Crystal & Symmetry & System & Theory & Remark & Result \\
\hline
yttrium orthotantalate (YTaO$_4$) & #143 & Ag dopant on an Y site & ML-r2SCAN with HSE06 band edges & further charges may be stable & acceptor ionization energy (0/-) 1.65 eV \\
Na$_5$BiSe$_4$ & #61 & temperature: 300 & ML-r2SCAN+rVV10 & - & mean κ$_{lat}$ at 300 K with no phonon–isotope scattering (r2SCAN phonon BTE) 0.68 W/(m·K) \\
Na$_4$Cd$_3$NiPt$_3$O$_{12}$ & #12 & - & ML-DFT-r2SCAN & - & static ε$_r$ 10.6 \\
C$_{15}$H$_8$Cl$_5$PO & #2 & - & ML-DFT-HSE06 & - & estimated band gap E$_g$ 4.09 eV \\
amorphous Si69Al17La14 oxynitride with 60% N & - & - & ML-r2SCAN+rVV10 & a learned potential made the glass & energy of formation ΔE$_f$ -1.95 eV/atom \\
Pb$_2$OF$_2$ & #137 & Li dopant on a F site & ML-DFT-HSE06 & further charges may be stable & acceptor ionization energy (0/-) 3.08 eV \\
junction between Al$_{0.375}$In$_{0.625}$Sb and Al$_{0.25}$In$_{0.75}$Sb on a (110) InSb substrate & - & - & ML-HSE06 + SOC & this method failed a lab check & band offset CBM(second layer) − CBM(first layer) -0.08 eV \\
monolayer InSe/Mo (110) & - & - & ML-r2SCAN+rVV10 with HSE06 band edges & this method failed a lab check & n-SBH 1.00 eV \\